| Compound | Symmetry | Functional | Debye velocity [km s⁻¹] |
|---|---|---|---|
| YZn₂CuAl₃Si₂ | Amm2, orthorhombic | ML-r2SCAN | 3.7 |
| FeCrSbO₆ | Pbcn, orthorhombic | ML-r²SCAN+U | 4.7 |